{"compound": "ZnInAlO4", "space_group": "Cmcm", "system": "N on O's site", "method": "ML-DD-RSH-CAM", "remark": "further charges may be stable", "acceptor ionization energy (0/1−) [eV]": 2.54}
{"compound": "ordered Ge₀.₄₃₇₅Si₀.₅₆₂₅", "space_group": "Pm", "system": "B_{Ge} defect", "method": "ML-DD-RSH-CAM", "remark": "further charges may be stable", "acceptor ionization energy (0/1−) [eV]": 0.00}
{"compound": "C₇H₃AgN₂O₂S", "space_group": "P2₁/c", "system": "V_{S} defect", "method": "ML-r2SCAN+rVV10 with HSE06 band edges", "remark": "further charges may be stable", "acceptor ionization energy (0/1−) [eV]": 2.33}
{"compound": "LiScGe2O6", "space_group": "Pbca", "system": "Cu on Li's site", "method": "ML-r2SCAN with HSE06 band edges", "remark": "further charges may be stable", "acceptor ionization energy (0/1−) [eV]": 5.02}
{"compound": "SrMgP₃O₂N₅", "space_group": "P2₁/c", "system": "C_{N} defect", "method": "ML-r2SCAN with HSE06 band edges", "remark": "further charges may be stable", "acceptor ionization energy (0/1−) [eV]": 2.22}
{"compound": "BaS", "space_group": "P21212", "system": "interstitial Ba", "method": "ML-r2SCAN+rVV10 with HSE06 band edges", "remark": "further charges may be stable", "acceptor ionization energy (0/1−) [eV]": 3.18}
{"compound": "AgInS2", "space_group": "Pna21", "system": "Ni on In's site", "method": "ML-r2SCAN with HSE06 band edges", "remark": "further charges may be stable", "acceptor ionization energy (0/1−) [eV]": 0.83}
{"compound": "RhNbO₄", "space_group": "P2₁", "system": "Nbᵢ defect", "method": "ML-r2SCAN with HSE06 band edges", "remark": "further charges may be stable", "acceptor ionization energy (0/1−) [eV]": 2.13}
{"compound": "yttrium oxytungstate", "space_group": "P2₁2₁2₁", "system": "Ca_{Y} defect", "method": "ML-r2SCAN with HSE06 band edges", "remark": "further charges may be stable", "acceptor ionization energy (0/1−) [eV]": 1.22}
{"compound": "ordered Ge₀.₇₅Si₀.₂₅O₂", "space_group": "I4̄2m", "system": "Rh_{Ge} defect", "method": "ML-r2SCAN with HSE06 band edges", "remark": "further charges may be stable", "acceptor ionization energy (0/1−) [eV]": 3.40}
{"compound": "CuGaS2", "space_group": "I-42d", "system": "S on Ga's site", "method": "ML-r2SCAN+rVV10 with HSE06 band edges", "remark": "further charges may be stable", "acceptor ionization energy (0/1−) [eV]": 0.95}
{"compound": "SrLaMgTaO₆", "space_group": "Pc", "system": "C_{O} defect", "method": "ML-DFT-HSE06", "remark": "further charges may be stable", "acceptor ionization energy (0/1−) [eV]": 3.10}
{"compound": "Cs₃Y(PO₄)₂", "space_group": "P2₁", "system": "Mg_{Y} defect", "method": "ML-DFT-HSE06", "remark": "further charges may be stable", "acceptor ionization energy (0/1−) [eV]": 0.98}
{"compound": "K₂CdO₂", "space_group": "Pbcn", "system": "N_{O} defect", "method": "ML-DFT-HSE06", "remark": "further charges may be stable", "acceptor ionization energy (0/1−) [eV]": 2.35}
{"compound": "NaSmSe₂", "space_group": "R3̄m", "system": "N_{Se} defect", "method": "ML-r2SCAN+rVV10 with HSE06 band edges", "remark": "further charges may be stable; 4f levels left out", "acceptor ionization energy (0/1−) [eV]": 0.39}
{"compound": "ordered WSe₀.₅S₁.₅", "space_group": "Pm", "system": "V_{Se} defect", "method": "ML-DD-RSH-CAM", "remark": "further charges may be stable", "acceptor ionization energy (0/1−) [eV]": 1.08}
{"compound": "Bi₄(P₂Se₆)₃", "space_group": "P1̄", "system": "N_{Se} defect", "method": "ML-r2SCAN+rVV10 with HSE06 band edges", "remark": "further charges may be stable", "acceptor ionization energy (0/1−) [eV]": 0.25}
{"compound": "CaIn2O4", "space_group": "Fd-3m", "system": "Li on Ca's site", "method": "ML-DD-RSH-CAM", "remark": "further charges may be stable", "acceptor ionization energy (0/1−) [eV]": 2.08}
{"compound": "OsIrSiP7", "space_group": "P21", "system": "Al on Si's site", "method": "ML-DFT-HSE06", "remark": "further charges may be stable", "acceptor ionization energy (0/1−) [eV]": 0.00}
{"compound": "BiNbO4", "space_group": "P2/c", "system": "interstitial Nb", "method": "ML-r2SCAN with HSE06 band edges", "remark": "further charges may be stable", "acceptor ionization energy (0/1−) [eV]": 3.07}
{"compound": "SrZnAsCl", "space_group": "P6₃", "system": "C_{As} defect", "method": "ML-r2SCAN with HSE06 band edges", "remark": "further charges may be stable", "acceptor ionization energy (0/1−) [eV]": 0.44}
{"compound": "SbAlGe₂O₆", "space_group": "C2/c", "system": "Oᵢ defect", "method": "ML-DFT-HSE06", "remark": "further charges may be stable", "acceptor ionization energy (0/1−) [eV]": 1.49}
{"compound": "Ga(IO3)3", "space_group": "P63", "system": "Mg on Ga's site", "method": "ML-r2SCAN with HSE06 band edges", "remark": "further charges may be stable", "acceptor ionization energy (0/1−) [eV]": 1.26}
{"compound": "AgCuGaBS₄", "space_group": "Pc", "system": "V_{Cu} defect", "method": "ML-r2SCAN with HSE06 band edges", "remark": "further charges may be stable", "acceptor ionization energy (0/1−) [eV]": 0.15}
{"compound": "MgBeSn₂P₄", "space_group": "I4̄", "system": "Li_{Mg} defect", "method": "ML-r2SCAN with HSE06 band edges", "remark": "further charges may be stable", "acceptor ionization energy (0/1−) [eV]": 0.06}
{"compound": "SrSnF₆", "space_group": "R3̄", "system": "Ca_{Sn} defect", "method": "ML-r2SCAN with HSE06 band edges", "remark": "further charges may be stable", "acceptor ionization energy (0/1−) [eV]": 3.32}
{"compound": "CuPtS₄", "space_group": "C2/c", "system": "Cu_{S} defect", "method": "ML-r2SCAN with HSE06 band edges", "remark": "further charges may be stable", "acceptor ionization energy (0/1−) [eV]": 0.73}
{"compound": "sulphur dioxide", "space_group": "Fdd2", "system": "Sb_{S} defect", "method": "ML-r2SCAN with HSE06 band edges", "remark": "further charges may be stable", "acceptor ionization energy (0/1−) [eV]": 2.73}
{"compound": "ordered Hf₀.₇₅Zr₀.₂₅O₂", "space_group": "P1", "system": "Al_{Hf} defect", "method": "ML-DFT-HSE06", "remark": "further charges may be stable", "acceptor ionization energy (0/1−) [eV]": 0.91}
{"compound": "Ga₂Ti₂O₇", "space_group": "C2/m", "system": "Fe_{Ga} defect", "method": "ML-r2SCAN with HSE06 band edges", "remark": "further charges may be stable", "acceptor ionization energy (0/1−) [eV]": 3.65}
{"compound": "Cu6Hg3As4S12", "space_group": "R3", "system": "N on S's site", "method": "ML-r2SCAN with HSE06 band edges", "remark": "further charges may be stable", "acceptor ionization energy (0/1−) [eV]": 0.02}
{"compound": "Tl₃NbSe₂S₂", "space_group": "Pbca", "system": "Tl_{Nb} defect", "method": "ML-r2SCAN+rVV10 with HSE06 band edges", "remark": "further charges may be stable", "acceptor ionization energy (0/1−) [eV]": 0.76}